At the ML-r2SCAN with HSE06's shift level, Al$_{39.9}$B$_{3.8}$Si$_{3.8}$O$_{11}$N$_{41.5}$ glass (remark: a learned potential made the glass; this method failed a lab check) shows a predicted E$_{g}$ (Tauc) of 4.15 eV.
According to ML-r2SCAN with HSE06's shift, amorphous Sb26Se62Te12 (remark: a learned potential made the glass; this method failed a lab check) has a predicted E$_{g}$ (Tauc) of 1.01 eV.
According to ML-r2SCAN with HSE06's shift, Si$_{35.1}$Ca$_{6.7}$O$_{21}$N$_{37.3}$ glass (remark: a learned potential made the glass; this method failed a lab check) has a predicted E$_{g}$ (Tauc) of 4.90 eV.
According to ML-r2SCAN with HSE06's shift, amorphous Hf89Zr7P4 oxide (remark: a learned potential made the glass; this method failed a lab check) has a predicted E$_{g}$ (Tauc) of 5.43 eV.
At the ML-r2SCAN with HSE06's shift level, amorphous Mo57Al43 oxynitride with 20% N (remark: a learned potential made the glass; this method failed a lab check) shows a predicted E$_{g}$ (Tauc) of 3.49 eV.
At the ML-r2SCAN with HSE06's shift level, amorphous Al69Mo17B14 oxide (remark: a learned potential made the glass; this method failed a lab check) shows a predicted E$_{g}$ (Tauc) of 4.03 eV.
At the ML-r2SCAN with HSE06's shift level, Si$_{14.7}$W$_{13.2}$Li$_{2.1}$O$_{70}$ glass (remark: a learned potential made the glass; this method failed a lab check) shows a predicted E$_{g}$ (Tauc) of 4.36 eV.
At the ML-r2SCAN with HSE06's shift level, La$_{17.1}$Al$_{15.5}$Hf$_{6.2}$O$_{61.2}$ glass (remark: a learned potential made the glass; this method failed a lab check) shows a predicted E$_{g}$ (Tauc) of 5.66 eV.
According to ML-r2SCAN with HSE06's shift, amorphous La34Al31Si26B9 oxide (remark: a learned potential made the glass; this method failed a lab check) has a predicted E$_{g}$ (Tauc) of 6.30 eV.
At the ML-r2SCAN with HSE06's shift level, amorphous Si69B31 oxynitride with 32% N (remark: a learned potential made the glass; this method failed a lab check) shows a predicted E$_{g}$ (Tauc) of 5.44 eV.
At the ML-r2SCAN with HSE06's shift level, Si$_{22.6}$Zn$_{7.4}$Al$_{7}$O$_{63}$ glass (remark: a learned potential made the glass; this method failed a lab check) shows a predicted E$_{g}$ (Tauc) of 5.09 eV.
According to ML-r2SCAN with HSE06's shift, germanium-tellurium-selenium glass (19 at.% Ge, 56 at.% Te and 25 at.% Se) (remark: a learned potential made the glass; this method failed a lab check) has a predicted E$_{g}$ (Tauc) of 0.83 eV.
At the ML-r2SCAN with HSE06's shift level, amorphous Sn65In19Si10W6 oxide (remark: a learned potential made the glass; this method failed a lab check) shows a predicted E$_{g}$ (Tauc) of 2.81 eV.
According to ML-r2SCAN with HSE06's shift, Hf$_{19.3}$Lu$_{14.3}$Si$_{2.1}$O$_{64.3}$ glass (remark: a learned potential made the glass; this method failed a lab check) has a predicted E$_{g}$ (Tauc) of 5.54 eV.
At the ML-r2SCAN with HSE06's shift level, amorphous Si54B46 oxynitride with 37% N (remark: a learned potential made the glass; this method failed a lab check) shows a predicted E$_{g}$ (Tauc) of 5.29 eV.
At the ML-r2SCAN with HSE06's shift level, Ta$_{23.6}$Al$_{5}$Ca$_{2.5}$O$_{68.9}$ glass (remark: a learned potential made the glass; this method failed a lab check) shows a predicted E$_{g}$ (Tauc) of 4.77 eV.